Please note that all values here are machine-learned estimates of the indicated method's results, not actual calculations or measurements. Some random noise has been added.

The surrogate r2SCAN meta-GGA number for the segregation energy (energy change on moving the dopant from inside the semiconductor to its most stable interface site) of a substitutional Ga atom at the interface of Si(001) with an overlayer of La$_{3}$In (relaxed from COD 1538828) (remark: an idealized interface) is about -1.3 eV.
For a vacancy with two In and one As on neighbouring lattice sites in silicon, the overall cluster binding energy (all species neutral, positive when more stable than the fully separated parts) expected from surrogate HSE06 hybrid DFT is 5.1 eV.
The surrogate r2SCAN meta-GGA value of the bulk-to-interface segregation energy for a single B interstitial at the interface of ScPd$_{3}$ (relaxed from COD 1523568) on Si(001) (remark: an idealized interface) is -2.61 eV.
For V(110) deposited over an amount of F equivalent to 0.81 ML on Hf-terminated orthorhombic perovskite-type SrHfO$_{3}$(101) (remark: this method failed a lab check: a work of adhesion's change between two substrates), surrogate r2SCAN+rVV10 gives the interfacial work of separation as 0.7 J/m2.
Note on the CuAu(101)/CuAl2-type Ta$_{2}$Si(112) stack with B at 13.1 atoms per nm² between the layers (remark: not checked against measurements): film-substrate work of separation (including relaxation, with the impurity remaining on the surface where it is more stable) with surrogate r2SCAN meta-GGA is 2.2 J/m2.
We consider a pair made of Ge substituting for Mg and Co at an interstitial site in rock-salt MgO, for which the surrogate HSE06 hybrid DFT association energy (neutral defects, positive means attraction) is about 3.0 eV.
The predicted relaxed work of separation for the Pt$_{3}$Sn(111)/V-terminated aluminium diboride-type VB$_{2}$(0001) stack with C impurities at 5.0e14 cm⁻² between the layers (remark: not checked against measurements), using surrogate r2SCAN meta-GGA, is 3.1 J/m2.
Note on Ca on Zr's site next to interstitial Zn in monoclinic ZrO2 (P21/c): E$_{bind}$ (neutral defects, energy cost of separating the pair) with surrogate HSE06 hybrid DFT is 5.5 eV.
We consider a single Bi atom replacing Ge at the buried interface of Os-covered Ge(001) (remark: an idealized interface), for which the surrogate r2SCAN meta-GGA bulk-to-interface transfer energy (dopant energy at the best interface site minus that in the semiconductor) is -1.2 eV.
